Within ML-r2SCAN, SrMgN11 (C2/m) is found to have a formation energy of -0.07 eV/atom.
Ge2C (#166) was studied in ML-r2SCAN, where its ρ(300 K) equals 30.0 μΩ cm.
Within ML-r2SCAN, amorphous Si36.1Y3.8Ca2.1O14.5N43.6 (remark: a learned potential made the glass) is found to have a DC dielectric constant of 9.3.
Within ML-r2SCAN, Li in Mo at 550 K is found to have a free energy of solute segregation to grain boundaries of -0.58 eV.
amorphous Ag21S20Sb11Se48 was studied in ML-r2SCAN (remark: a learned potential made the glass), where its DC dielectric constant equals 20.3.
Within ML-r2SCAN, K3BaSbTe3Au4 (R3) (at 300 K) is found to have a kL (no isotope scattering) of 0.316 W/mK.
Within ML-HSE06+SOC, ZnTe0.875S0.125/In0.9375Al0.0625As0.6875Sb0.3125, coherently strained to (110)-oriented InP0.9375Sb0.0625 (remark: this method failed a lab check) is found to have a valence-band offset (first layer minus the second layer) of -0.65 eV.
Within ML-r2SCAN, a (110) slab of Cu (#213) is found to have an electron work function of 4.54 eV.
Zn4Hg2Sb6S21 (Imma) was studied in ML-r2SCAN (remark: without LO-TO splitting), where its highest Γ-point phonon frequency equals 381 1/cm.
amorphous tin-phosphorus-sulfur (14 at.% Sn, 11 at.% P and 75 at.% S) was studied in ML-r²SCAN+rVV10 (remark: a learned potential made the glass), where its Young modulus equals 16.1 GPa.
Within ML-r²SCAN+rVV10, YbBiCl6 (#2) is found to have a modulus of rigidity of 8.8 GPa.
Within ML-HSE06, a vanadium dopant on an In site in In2Se3 (#62) (remark: further charges may be stable) is found to have an E(0/+1) - E_VBM of 0.16 eV.
Within ML-r²SCAN+rVV10, a (12-3) slab of HfC11S24 (#3) is found to have a specific surface energy of 0.19 J m⁻².
A Ge vacancy defect in GeO2 (#137) was studied in ML-r²SCAN+rVV10 with HSE06 band edges (remark: further charges may be stable), where its E(0/+1) - E_VBM equals 1.55 eV.
Within ML-HSE06, GaPSeS3 (#1) is found to have a high-frequency dielectric constant of 5.34.
Ta-doped Au at 800 K was studied in ML-r2SCAN, where its free energy of solute segregation to grain boundaries equals -0.15 eV.